Estimates from a network trained on simulations (not first-principles results):

ML-HSE06 predicts that NpZnF6 (No. 225) has a predicted band gap of 4.35 eV.

ML-HSE06 predicts that FeH37C30N5O4 (No. 15) has a predicted band gap of 2.95 eV.

ML-HSE06 predicts that Rh11Ru5Ca7Ba14 (No. 3) has a predicted band gap of 0.00 eV.

ML-QSGW gives MgNa7Si8O7N9 (No. 1) a predicted band gap of 7.22 eV.

an ML model of an optimally tuned hybrid with spin-orbit coupling predicts that Ba3Ta2Se9 (P21/c) has a predicted band gap of 1.87 eV.

ML-HSE06 predicts that Lu2PbW2O8 (No. 166) has a predicted band gap of 1.90 eV.

ML-HSE06 predicts that Al2SrTe4 (No. 70) has a predicted band gap of 2.50 eV.

ML-HSE06 gives SrLiK2Cl5 (No. 36) a predicted band gap of 6.48 eV.

ML-HSE06 gives Ba2K7I5O7 (No. 225) a predicted band gap of 3.30 eV.

ML-HSE06 predicts that WPb3Mg3C4O18 (No. 12) has a predicted band gap of 4.40 eV.

ML-HSE06 predicts that Ba2IBrF2 (P4mm) has a predicted band gap of 5.48 eV.

ML-G0W0 with spin-orbit coupling gives Tl4Sb4TeS7 (No. 160) a predicted band gap of 0.65 eV.

ML-HSE06 gives VSF2 (No. 108) a predicted band gap of 1.62 eV.

ML-HSE06 predicts that MgCa2O3 (No. 71) has a predicted band gap of 5.59 eV.

ML-G0W0 with spin-orbit coupling predicts that Sr2Ge3O8 (No. 12) has a predicted band gap of 5.42 eV.

ML-HSE06 predicts that C10H12N4O5S2Zn (No. 15) has a predicted band gap of 3.86 eV.